Formula & Space group & Case & Functional & Remark & Result \\
\hline
(01$\bar{1}$2)-oriented Zr$_{2}$TiC$_{3}$ surface & No. 164 & - & ML-r2SCAN & - & workfunction 4.18 eV \\
CoAl(110) coating on rutile-type IrO$_{2}$(101) & - & - & ML-r2SCAN+rVV10 & this method failed a lab check & interfacial work of separation 3.34 J/m2 \\
Ba3AsP & Cmmm & (131) surface & ML-r2SCAN & - & E$_{vac}$ − E$_{VBM}$ 2.36 eV \\
H$_{4}$C$_{14}$IBr$_{4}$N$_{2}$Cl & No. 4 & - & ML-r2SCAN+rVV10 & without LO-TO splitting & top zone-centre optical mode 2878 cm⁻¹ \\
glassy Te$_{0.69}$Ag$_{0.31}$ & - & - & ML-r2SCAN+rVV10 & a learned potential made the glass & Young's modulus 32.1 GPa \\
(1 0 0)-oriented Sc$_{6}$Mg$_{5}$Ga surface & No. 65 & - & ML-r2SCAN & - & specific surface energy 1.15 J/m2 \\
Zr$_{5}$HfC$_{5}$ & No. 12 & - & ML-r2SCAN & - & B$_{0}$ 202 GPa \\
(1 1 0)-oriented AcFeO$_{3}$ surface & No. 74 & - & ML-r2SCAN+rVV10 & - & E$_{vac}$ − E$_{VBM}$ 4.68 eV \\
Sr$_{2}$Pd$_{5}$Sb$_{4}$ & No. 69 & - & ML-r2SCAN & - & bare plasma frequency ω$_{pl}$ 3.42 eV \\
amorphous Te80La11Nb9 oxide & - & - & ML-r2SCAN & a learned potential made the glass & static relative permittivity 22.7 \\
Sr$_{3}$B$_{2}$S$_{6}$ & No. 12 & - & ML-r2SCAN & - & B$_{0}$ 37.7 GPa \\
glassy Ge$_{0.46}$Te$_{0.32}$Sn$_{0.12}$Se$_{0.1}$ & - & - & ML-r2SCAN with HSE06's shift & a learned potential made the glass; this method failed a lab check & predicted Tauc bandgap E$_{g}$ 0.35 eV \\